ML-r2SCAN meta-GGA predicts that Ca3TaFe2As6Rh3 [I-4m2, tetragonal] has a Fermi-level spin polarization of -5 %.
ML-r2SCAN meta-GGA gives Gd3Y14Zr21Tl7Zn35 [P-4m2] an imaginary part of the interband dielectric function at 1.5 eV of 26.5.
ML-r2SCAN+rVV10 gives SbAs3Se6 [P-1] a cell volume per atom of 27.8 Å³ per atom.
ML-r2SCAN meta-GGA predicts that ScFe10Ge2 [I4/mmm, tetragonal] has a magnitude of the spin polarisation of the Fermi-level density of states of 32.6 %.